# Estimates from a network trained on simulations for known or invented materials

Formula	Space group	Case	Functional	Remark	Result
Hf₅ZrN₄	P4̄2m, no. 111	-	ML-DFT-r2SCAN	-	bulk modulus 213 GPa
a-SiO₂-Sc₂O₃-MgO (17.6 mol% Sc₂O₃ and 11.8 mol% MgO, balance SiO₂)	-	-	ML-DFT-HSE06	a learned potential made the glass	predicted gap with tail states 5.6 eV
YLF(112) (scheelite structure)/lithium(110) interface	-	-	ML-r2SCAN+rVV10 with HSE06 band edges	-	electron barrier 2.2 eV
silica(101̄0) [P3₂21] contacted by iron platinum (001) [P4/mmm]	-	-	ML-r2SCAN+rVV10 with HSE06 band edges	this method failed a lab check	electron barrier 3.4 eV
1L indium monoselenide supported on nickel monoaluminide (110)	-	-	ML-r2SCAN+rVV10 with HSE06 band edges	this method failed a lab check	electron barrier 0.5 eV
Zn₂Li₂N₃	P3̄m1, no. 164	-	ML-DFT-r2SCAN	-	bulk modulus 92 GPa
copper aluminum oxide (101̄0) [P6₃/mmc] contacted by lanthanum antimonide (100) [Fm3̄m]	-	-	ML-r2SCAN+rVV10 with HSE06 band edges	this method failed a lab check	electron barrier 1.0 eV
Zn₂SnSiP₄	I4̄, no. 82	Al(Sn)	ML-DFT-HSE06	further charges may be stable	transition level above valence band (0/-1) 0.0 eV
potassium cuprate(III) (010) [Cmcm]/Zr₃GeO₈(001) [I4̄2m] heterostructure	-	-	ML-r2SCAN+rVV10 with HSE06 band edges	-	valence offset (film less substrate) 3.3 eV
NaLaOTe	P4/nmm, no. 129	-	ML-r2SCAN+U	-	predicted band gap 2.6 eV
Al₀.₃₁₂₅Ga₀.₆₈₇₅As₀.₈₇₅Sb₀.₁₂₅/aluminum arsenide, pseudomorphic on GaAs(001)	-	-	ML-HSE06 + spin-orbit coupling	this method failed a lab check	electron barrier from the first layer into the second -0.2 eV
MgZn₄InAlO₈	P2₁/c, no. 14	-	ML-DFT-r2SCAN	-	static permittivity 9